Rough figures, taken from calculations and perturbed at random.

[approximate r2SCAN+rVV10] The work per unit area to separate the interface into two free surfaces for Mo3B2(110) deposited on cubic La(110) is about 3.7 J/m2.
The predicted migration energy in the (0 0 1) plane for La migration by the interstitial mechanism in SnO (P4/nmm, tetragonal, charge +3) (remark: In r2SCAN a form with the displaced host atom further from the guest, or the host further rearranged, lies up to 0.3 eV below the lowest compact form), using approximate HSE06 hybrid DFT, is 1.24 eV.
Using approximate HSE06 hybrid DFT, we find that the binding energy (positive = bound) for neutral defects for the O-vacancy pair (O_N–V_N) in h-BN (remark: O_N–v_N(+1) has rearranged away from the named sites; O_N–v_N can rearrange into a lower defect) is about -0.56 eV.
Applied to vacancy-mediated Sn diffusion on the Mg sublattice in MgO (q = 0), approximate r2SCAN meta-GGA gives the three-dimensional migration energy as 3.2 eV.
Our approximate HSE06 hybrid DFT estimate of the binding energy (positive = bound) for neutral defects for the Sb-vacancy pair (Sb_Ge–V_Ge) in Ge is 1.77 eV.
For a system consisting of the ZnTe(110)/Cd interface (remark: this method failed a lab check: a barrier's change between two contacts on one III–V crystal; this method failed a lab check: a barrier's change between two nitrides or other such compounds on Si or Ge), the approximate r2SCAN with HSE06 band edges n-type Schottky barrier is 1.15 eV.
In the approximate r2SCAN meta-GGA description of Cl as an interstitial at the interface of GaAs on Ge(001) (1.55×10¹⁴ per cm²) (remark: another sort of site lies lower), the dopant segregation energy (interface minus Ge bulk) is about -0.16 eV.
If approximate r2SCAN meta-GGA is used for the Ta-Zr pair (Ta_Hf–Zr_Hf) in ferroelectric orthorhombic HfO2, the resulting metastable (1-/2-) charge transition level above the VBM is about 4.40 eV.
Question: For the Fe-P pair (Fe_Ga–P_N) in GaN, what is the binding energy (positive = bound) for neutral defects in approximate HSE06 hybrid DFT? Answer: about 0.18 eV.
The table lists the approximate r2SCAN+rVV10 with HSE06 band edges conduction band offset (PtSeS relative to SnS) for PtSeS on SnS as about -1.1 eV.
